# ML estimates for materials that may not exist (not first-principles results)

Calculations on MoW₃Se₄S₄ (space group P6̄m2) with ML-r2SCAN and r2SCAN+rVV10 yield an electronic permittivity of 11.7.
Calculations on Co₅NaS₈ (space group C2/m) with ML-DFT-HSE06 yield an electronic permittivity of 12.7.
With ML-DFT-HSE06, we obtain for SrMn2(BO3)2 (space group I4/mcm) an electronic permittivity of 3.14.
Calculations on ZnCaSrP₂ (space group Cmc2₁) with ML-DFT-r2SCAN yield an electronic permittivity by r2SCAN of 8.3.
Calculations on Au₄BeK₂S₄ (space group Ibam) with ML-DFT-HSE06 yield an electronic permittivity of 5.14.
Calculations on Cu2MgSnS4 (space group I-42m) with ML-r2SCAN and r2SCAN+rVV10 yield an electronic permittivity of 7.84.
Calculations on BaMgP₄O₁₂ (space group C2/c) with ML-r2SCAN+U and HSE06 yield an electronic permittivity of 2.47.
With ML-DFT-r2SCAN, we obtain for Sc₂NiF₈ (space group C2/m) an electronic permittivity of 2.62.
With ML-DFT-HSE06, we obtain for YAlPdSe2O3 (space group P-1) an electronic permittivity of 7.87.
Calculations on TaK₂SbO₆ (space group Fm3̄m) with ML-DFT-r2SCAN yield an electronic permittivity by r2SCAN of 4.23.
With ML-DFT-HSE06, we obtain for ThSO₃ (space group Pnma) an electronic permittivity of 4.06.
With ML-DFT-HSE06, we obtain for W₃V₂O₁₄ (space group C2/m) an electronic permittivity of 5.19.